Estimates, from a fitted model

Table. ML-estimated highest Raman-active frequency [cm^-1].
Li2MnH9 | 2025
Rb1.25K0.75La2Ti3O10 | 864
Na3CaLa3Si5O17 | 1013
CaCo2O3 | 593
Sr2Fe0.74Co0.02Ni0.23Te0.9O6 | 758
Sr4Ti2PtO10 | 771
Al2FeS4 | 510
Ba3V2Hg2TeO13 | 930
Ba2HgWS6 | 468
Si0.83Ge0.17 (Fd-3m, cubic) | 510
dibromine pentoxide | 895
Zr0.81Se1.98Te0.02 | 268
K3WNO3 | 1097
LiAg3(TiTe3)2 (C2/m) | 293
Li6BaTe3CoF22 | 626
Mn2Pd3S8 | 432
Cr(HO)2 | 3275
Ni2FeSbO6 | 698
FeCu2O6 (C2/c) | 835
CdPdSO3 | 887
LiGeSN | 716
Na2CdSiSe4 | 428
LaTaOF6 | 766
MnCd2Ge2 | 260
Ta2Ni4O9 (P-3c1, trigonal) | 806
Pb2SeO5 | 858
LaH0.92I1.92Br0.08 (P6_3/mmc, hexagonal) | 787
Nd3SiSe2N3 | 817
NiB8H16Au2N8 | 3237
La3SiCl3 | 312
FeCd2AsF4 | 435
Cu0.59Sr0.41MoO4 | 953